Estimates, from a fitted model

Table. ML-estimated high-frequency permittivity.
BaTb2MgO5: 3.88
NaNbSiO5: 3.60
CsMn2Sn2F13: 2.04
O3ScV: 4.90
Co0.3Ca2.7V2O8 [Cmce]: 3.71
YSiF7: 1.99
K3RhC6As6: 4.71
LiNb2O5: 5.9
SmTlHgSe3: 8.3
HfBr4 (hafnium(IV) bromide): 3.66
BrCl (bromine(I) chloride): 4.34
Sm4Zr3O12: 4.31
NiS1.81Se0.19: 10.3
Ge3(ScO3)4 [I-43d]: 3.77
Si0.665Al0.285S [P63mc]: 6.0
Si3(YS3)4: 5.4
TbGaSe3: 6.9
Sc4Ir3O12: 7.4
Ba2ScCl7: 3.15
YbI: 5.3
VAgAs2S6: 9.2
Ga2Sn3TeAs6S22: 5.9
SnP2O6 (stannous metaphosphate): 3.05
NaSb5S8 [Pc]: 9.4